To the reader: each result here is what a machine-learned model estimates the named functional would give, not a calculation or measurement. Some random noise has been added.

Next is the nearest-neighbour configuration of O occupying one C site and interstitial Cu in 3C-SiC, where ML-estimated HSE06 puts the complex binding energy (sum of the two neutral formation energies minus that of the neutral pair) at 1.0 eV.
Property: relaxed separation work (lower of the values for leaving the impurity on the film or on the substrate); system: Ag(001) on Mo2N(001) (anti-anatase structure) with an amount of Cl equivalent to 1 ML where the two meet (remark: this method has passed no lab check, and failed one on pairs that react); ML-estimated r2SCAN+rVV10 value: 2.1 J/m2.
If ML-estimated HSE06 is used for an extra Hf atom between lattice sites held at a complex of one vacancy and four Bi on adjoining lattice sites in Ge (Fd-3m), the resulting trapping energy (energy released when the neutral cluster binds one more neutral interstitial) is 1.13 eV.
Within the ML-estimated HSE06 approximation, the pairwise binding energy for Ti at an interstitial site as a nearest neighbour of H occupying one O site in θ-Al2O3 (remark: all defects neutral) takes the value about 1.8 eV.
The binding energy (neutral pair relative to its separate neutral parts, positive if bound) for the nearest-neighbour pair of interstitial N and the Fe_i defect in SiO2 (P3221), according to ML-estimated HSE06, is about 5.0 eV.
Turning to the Au(111)-on-MgWO4(010) (wolframite structure) interface carrying 8.7 atoms of O per square nanometre (remark: this method failed a lab check: a work of adhesion's change between two substrates), the ML-estimated r2SCAN+rVV10 relaxed work of separation (cost per unit area of detaching the film, with the impurity on the more favourable face) amounts to 0.37 J/m2.
With exchange and correlation described by ML-estimated r2SCAN, the work of separation (relaxed separated slabs minus the joined interface, per unit area, with the impurity on its preferred side) for the Cu(111)/anti-anatase-type Mo2N(001) interface after the addition of 7.4e14 Cl atoms per square centimetre (remark: not checked against measurements) is 0.4 J/m2.
The ML-estimated r2SCAN result for the segregation energy (dopant energy at the best interface site minus that inside the semiconductor) of Mo at an interstitial site sitting between the Ta2Co film and the Si(111) surface (remark: an idealized interface) is -2.6 eV.
For 3C-SiC with substitutional Ga on the Si site sitting right next to Sr on the Si sublattice (remark: all defects neutral), the ML-estimated HSE06 pair binding energy is -0.1 eV.
For the As-on-Si substitution at an interface site in the Cr3Si/SiGe(001) stack (remark: an idealized interface), the ML-estimated r2SCAN best-site segregation energy is -1.0 eV.
For a pair of adjacent defects in monolayer MoS2 comprising an added C atom on top of the layer and the Ti adatom, the binding energy (neutral pair relative to its separate neutral parts, positive if bound) at the ML-estimated HSE06 level of theory is about 1.16 eV.
The ML-estimated r2SCAN prediction for the segregation energy (negative when the best interface site is more stable than a site inside the semiconductor) of interstitial Zr sitting between the HfRh3 (relaxed from COD 1537856) film and the Si(111) surface (remark: an idealized interface) is -3.2 eV.
Modelling the In(101)/Hf-ended SrHfO3(101) (orthorhombic perovskite structure) junction incorporating 14.3 atoms of H per square nanometre (remark: not checked against measurements) with ML-estimated r2SCAN, one finds that the separation energy per unit area (after relaxation, impurity kept on the side that minimizes the energy) is about 0.2 J/m2.
The short answer is that the ML-estimated HSE06 binding energy (drop in energy from two distant neutral defects to one neutral pair) for the Na_Y substitutional defect next to the Nb_i defect in bixbyite Y2O3 is 6.30 eV.
When Al(111) on B-ended AlB2(0001) (aluminium diboride structure) with 2.1 N atoms per square nanometre between them (remark: not checked against measurements) is treated with ML-estimated r2SCAN, the relaxed interfacial work of separation is about 1.7 J/m2.
